Estimates from a network trained on simulations (not simulated directly).

an ML model of the study of a defect (r2SCAN, against HSE06's band edges) run on wurtz-stannite Ag2CdSiS4, point defect H_i (remark: further charges may be stable) finished: ΔEf of the defect at midgap under optimal growth conditions for its formation = 1.53 eV